1. Ba4Ta2O9(0001)/KI(110) interface: ML-r²SCAN+rVV10 (remark: this method failed a lab check) work of separation per unit area 0.5 J/m²
2. ScTaO4(010)/ZnSe(110) interface: ML-r²SCAN+rVV10 (remark: this method failed a lab check) work of separation per unit area 0.5 J/m²
3. ScN(100)/CaF2(110) interface: ML-r²SCAN+rVV10 (remark: this method failed a lab check) work of separation per unit area 0.8 J/m²
4. Co2MnGe(110)/K3P(0001) interface: ML-r²SCAN+rVV10 (remark: this method failed a lab check) work of separation per unit area 0.8 J/m²
5. BaO(100)/BaSnO3(110) interface, lattice match 2: ML-r²SCAN+rVV10 (remark: this method failed a lab check) work of separation per unit area 0.6 J/m²
6. Pm-3m FeNi3(100) on P21/c Bi2O3(10-1): ML-r²SCAN+rVV10 (remark: this method failed a lab check) work of separation per unit area 1.5 J/m²
7. TaGe2(10-11)/Lu2Si2O7(110) interface: ML-r²SCAN+rVV10 (remark: this method failed a lab check) work of separation per unit area 0.9 J/m²
8. Pb2ZrTiO6(100) [perovskite (110)]/CdSiAs2(101) interface: ML-r²SCAN+rVV10 (remark: this method failed a lab check) work of separation per unit area 0.7 J/m²
9. Nb3B4(001)/Sr2YPO6(10-14) [R-3] interface: ML-r²SCAN+rVV10 (remark: this method failed a lab check) work of separation per unit area 1.9 J/m²
10. TaC(100)/SrCuAs(10-10) interface: ML-r²SCAN+rVV10 (remark: this method failed a lab check) work of separation per unit area 1.0 J/m²
11. Fm-3m SrTe(100) on Fm-3m RbI(100): ML-r²SCAN+rVV10 (remark: this method failed a lab check) work of separation per unit area 0.3 J/m²
12. BaAu2P4(111)/SrNb2O6(010) interface: ML-r²SCAN+rVV10 (remark: this method failed a lab check) work of separation per unit area 0.9 J/m²
13. BaF2(110)/Al(111) interface: ML-r²SCAN+rVV10 (remark: this method failed a lab check) work of separation per unit area 0.6 J/m²
14. MoB(001)/LaGa2(10-12) interface: ML-r²SCAN+rVV10 (remark: this method failed a lab check) work of separation per unit area 2.7 J/m²
15. cubic LaAlO3(110)/Ca2SiO4(100) interface: ML-r²SCAN+rVV10 (remark: this method failed a lab check) work of separation per unit area 1.2 J/m²
16. BaWO4(101)/rhombohedral InSe(0001) interface: ML-r²SCAN+rVV10 (remark: this method failed a lab check) work of separation per unit area 0.3 J/m²